Zn10Ga2Sc (Fmmm) by ML-r2SCAN => small-sphere absorption in water over the 700–1350 nm range 2.86 μm²/μm³
Ta5LiO13 (Pbcm) by ML-r2SCAN => predicted minimum direct band gap 3.54 eV
In3PtY2 (Pmm2) by ML-r2SCAN => imaginary part of the interband dielectric function at 1.25 eV 23.5
CdLi2GeTe4 (Pna21) by ML-r2SCAN => universal elastic anisotropy (A_U) 0.34
MgCaP2O7 (P-1) by ML-r2SCAN => vibrational free energy at 100 K 91.7 meV atom⁻¹
V6Mg3Ge5 (P2/m) by ML-r2SCAN => net magnetization 0.001 μ_B/atom
CdAg2SiS4 (Pna21) by ML-r2SCAN => highest polar LO phonon frequency 537 cm⁻¹
Bi4ScCaLa2 (P2/m) by ML-r²SCAN+rVV10 => electronic DOS g(E_F) 0.399 per eV per atom